Q: What does an ML model of a dielectric-dependent hybrid with spin–orbit coupling give for β-Al1.5Ga0.5O3/β-Al0.75In0.25GaO3 grown on β-AlGaO3(010) (remark: this method failed a lab check)?
A: The VBM of the first layer relative to the second layer is -0.20 eV.

Q: What does an ML model of a dielectric-dependent hybrid with spin–orbit coupling give for β-In0.25Ga1.75O3/β-AlGaO3 grown on β-Al0.25In0.5Ga1.25O3(010) (remark: this method failed a lab check)?
A: The VBM of the first layer relative to the second layer is -0.05 eV.